Estimated by a model fitted to DFT

Within ML-r2SCAN+rVV10, tetragonal CuGaSe2 (101) with a hexagonal Zr (0001) overlayer (remark: this method failed a lab check: work of separation) is found to have a work of separation per unit area of 2.5 J m-2.
Within ML-r2SCAN+rVV10, monoclinic TaS3 (10-1) with a trigonal SiTe2 (0001) overlayer is found to have a work of separation per unit area of 0.2 J m-2.
tetragonal Nb4O5 (100) with an orthorhombic WP2 (010) overlayer was studied in ML-r2SCAN+rVV10, where its work of separation per unit area equals 3.5 J m-2.
P4/mmm FeNi(001) on Pm-3m YbHg(100) was studied in ML-r2SCAN+rVV10, where its work of separation per unit area equals 2.6 J m-2.
tetragonal Mn2Au (110) with a rhombohedral NiS (10-11) overlayer was studied in ML-r2SCAN+rVV10, where its work of separation per unit area equals 2.1 J m-2.
Within ML-r2SCAN+rVV10, hexagonal TiB2 (10-11) with a hexagonal Be (0001) overlayer is found to have a work of separation per unit area of 3.5 J m-2.
hexagonal GaN (0001)A with a cubic NdMg2 (111) overlayer was studied in ML-r2SCAN+rVV10 (remark: this method failed a lab check: work of separation), where its work of separation per unit area equals 3.7 J m-2.
orthorhombic Si2N2O (100) with a tetragonal MnAl (001) overlayer was studied in ML-r2SCAN+rVV10 (remark: this method failed a lab check: work of separation), where its work of separation per unit area equals 2.7 J m-2.
Within ML-r2SCAN+rVV10, cubic K (110) with a hexagonal Ni3N (10-11) overlayer is found to have a work of separation per unit area of 1.3 J m-2.
Fm-3m YH2(111) on I4/mcm CoSn2(101) was studied in ML-r2SCAN+rVV10, where its work of separation per unit area equals 1.4 J m-2.
Within ML-r2SCAN+rVV10, orthorhombic ZnSb (001) with a hexagonal YSi2 (10-10) overlayer (remark: this method failed a lab check: work of separation) is found to have a work of separation per unit area of 0.9 J m-2.
Within ML-r2SCAN+rVV10, orthorhombic AlInN2 (100) [wurtzite (11-20)] with a tetragonal SnO2 (100) overlayer is found to have a work of separation per unit area of 2.5 J m-2.
tetragonal Cu2CdGeSe4 (001) with an orthorhombic CsPbBr3 (010) overlayer was studied in ML-r2SCAN+rVV10, where its work of separation per unit area equals 0.4 J m-2.
Within ML-r2SCAN+rVV10, cubic LiTl (110) with a cubic LaPt2 (111) overlayer is found to have a work of separation per unit area of 1.9 J m-2.
cubic Pd (100) with a TiSi2 (111) (Fddd) overlayer was studied in ML-r2SCAN+rVV10, where its work of separation per unit area equals 4.4 J m-2.
the TiO2 (110) (brookite type)/CuZn (110) interface was studied in ML-r2SCAN+rVV10 (remark: this method failed a lab check: a work of adhesion's change between two substrates), where its interface separation energy equals 0.6 J m-2.